Surrogate-model predictions

Crystal; Method; Remark; Result
film of rhombohedral Ca2AsI(0001) on cubic GaSb(110); surrogate r2SCAN+rVV10; -; work of separation per unit area 0.17 J m⁻²
Pmn21 WTe2(001) on P63/mmc Zr2N2S(0001); surrogate r2SCAN+rVV10; this method failed a lab check: work of separation; work of separation per unit area 0.59 J m⁻²
film of orthorhombic PtSi(011) on monoclinic Ca3V2O8(100); surrogate r2SCAN+rVV10; this method failed a lab check: work of separation; work of separation per unit area 1.7 J m⁻²
film of hexagonal Cr2AlC(0001) on tetragonal TaO2(100); surrogate r2SCAN+rVV10; -; work of separation per unit area 2.93 J m⁻²
film of bcc Na(110) on cubic CrN(100); surrogate r2SCAN+rVV10; this method failed a lab check: work of separation; work of separation per unit area 0.93 J m⁻²
film of cubic Co2MnGa(110) on bcc Nb(100); surrogate r2SCAN+rVV10; -; work of separation per unit area 4.2 J m⁻²
film of orthorhombic In4Se3(100) on rhombohedral NaLuS2(10-14); surrogate r2SCAN+rVV10; -; work of separation per unit area 0.72 J m⁻²
Cd(0001) coating on LaGaO3(120); surrogate r2SCAN+rVV10; this method failed a lab check: a work of adhesion's change between two substrates; interface separation energy 0.6 J m⁻²
film of cubic ZnFe2O4(110) on orthorhombic RbO(001); surrogate r2SCAN+rVV10; -; work of separation per unit area 0.85 J m⁻²
RuAl(110) coating on Co-terminated CoSi(111); surrogate r2SCAN+rVV10; this method has passed no lab check, and failed one on pairs that react; interface separation energy 3.78 J m⁻²
film of hexagonal Co(0001) on cubic SrS(100); surrogate r2SCAN+rVV10; this method failed a lab check: work of separation; work of separation per unit area 0.93 J m⁻²
I4/mmm In(101) on C2/m NbTe2(20-1); surrogate r2SCAN+rVV10; -; work of separation per unit area 0.66 J m⁻²